Estimates from a network trained on simulations (not simulated directly):

non-crystalline CaO–PbO–Sc2O3 (89.8 mol% CaO, 8.2 mol% PbO, 2 mol% Sc2O3)
functional: ML-r²SCAN with HSE06's shift
remark: a learned potential made the glass; this method failed a lab check
estimated Tauc gap: 3.45 eV

cubic NaAlSn (210) (space group F-43m)
functional: ML-r2SCAN
surface energy: 0.59 J/m2

Na2HfTeO6 (space group R3), Sb on Te's site
functional: an ML model of the study of a defect (r²SCAN, against HSE06's band edges, with one trapped carrier's self-interaction removed)
remark: further charges may be stable
defect's formation energy in mid-gap, under the growth that favours it: 0.48 eV

delta-SrSiO3, samarium incorporated on the strontium sublattice
functional: ML-r²SCAN with HSE06 band edges
remark: further charges may be stable; 4f levels left out
transition level above valence band (+1/0): 5.59 eV

trigonal W7O18(VO4)2 (space group P321)
functional: ML-r²SCAN+U
electronic permittivity: 5.13

orthorhombic Tl2C2O4 (space group Pbam)
functional: ML-r²SCAN+rVV10
estimated band gap: 2.69 eV

orthorhombic CaAl2HfO6 (space group Pbcn)
functional: ML-r2SCAN
estimated band gap: 5.67 eV

tetragonal KLuCr2O8 (space group I-4)
functional: ML-r2SCAN
estimated band gap: 2.36 eV

triclinic SiSnH9C3Cl3 (space group P-1)
functional: ML-r²SCAN+rVV10
hole mass: 2.54 m_e

Bi4Ge3O12 (space group I-43d), (110) surface, from the bulk band edges
functional: ML-HSE06
ionization energy: 7.29 eV

tetragonal Mn2GeB2Ir3Rh2 (space group P4/nmm)
functional: ML-r2SCAN
shear modulus: 101 GPa

cubic Ga3AlP4 (space group P-43m)
functional: ML-r2SCAN
mean linear thermal expansion at 300 K: 4.8 ppm/K

triclinic Pd7Ni4Cd (-121) (space group P-1)
functional: ML-RPBE
work function: 4.61 eV

orthorhombic Hf3Zn4SiSn4O20 (space group Pnna), tin monovacancy
functional: ML-r²SCAN+rVV10 with HSE06 band edges
remark: further charges may be stable
transition level above valence band (0/-1): 1.59 eV

monoclinic C8H10CdNa2N2 (space group C2/c)
functional: ML-r²SCAN+rVV10
bulk modulus: 15.3 GPa

rhombohedral CdIn4As4S (space group R3m), phosphorus incorporated on the arsenic sublattice
functional: ML-r²SCAN+rVV10 with HSE06 band edges
remark: further charges may be stable
transition level above valence band (0/-1): 0.95 eV

monoclinic SnPoO4 (space group P2/c)
functional: ML-r²SCANh
remark: without LO-TO splitting
top optical phonon: 690 cm-1

tetragonal Cd2SnBi (space group P4/mmm)
functional: ML-r²SCAN+rVV10
energy of formation: 0.11 eV/atom

monoclinic CoSn(SO4)2 (001) (space group C2/m), from the bulk band edges
functional: ML-HSE06
ionization energy: 6.76 eV

trigonal K4EuW4Te9 (space group P3m1)
functional: ML-r2SCAN
estimated band gap: 0.09 eV

tetragonal MgZn6FePt8 (space group P-4m2)
functional: ML-r2SCAN
bulk modulus: 191 GPa

single-layer MoS2/graphite
functional: ML-r²SCAN+rVV10
unrelaxed work of separation: 0.34 J/m²

monoclinic Zn2Sn2As3P (space group C2), arsenic monovacancy
functional: ML-r²SCAN with HSE06 band edges
remark: further charges may be stable
transition level above valence band (0/-1): 0.65 eV

Pt (111) on a N-ended TaN (0001) (tungsten carbide structure) substrate
functional: ML-r²SCAN+rVV10
remark: this method failed a lab check
work of separation: 2.61 J/m²

cubic MgZn7Se8 (space group F-43m), neodymium incorporated on the zinc sublattice
functional: ML-r²SCAN with HSE06 band edges
remark: further charges may be stable; 4f levels left out
transition level above valence band (+1/0): 2.48 eV

Er2Pt on top of diamond (100)
functional: ML-r²SCAN with HSE06 band edges
remark: this method failed a lab check; 4f levels left out
electron barrier: 4.37 eV

MgZnO (Mg content 6.25%)–MgZnO (Mg content 37.5%) heterointerface on a (0001) Mg0.1875Zn0.8125O substrate
functional: ML-HSE06 with spin–orbit coupling
remark: this method failed a lab check
hole barrier from the first layer into the second: 0.31 eV

monoclinic Na4Cu2Br3F3 (space group C2/c)
functional: ML-HSE06
estimated band gap: 3.30 eV

cubic Gd6Be23Sb (space group Fm-3m)
functional: ML-r2SCAN
shear modulus: 74 GPa

bilayer ThTe2I2
functional: ML-r²SCAN+rVV10
remark: this method failed a lab check
work of separation: 0.214 J/m²

non-crystalline (SrO)0.606(HfO2)0.251(Ga2O3)0.097(Na2O)0.046
functional: ML-r2SCAN
remark: a learned potential made the glass
static dielectric constant: 13.5

orthorhombic Zr5Zn3In2Cu5Sn4 (space group Immm)
functional: ML-r2SCAN
energy of formation: -0.35 eV/atom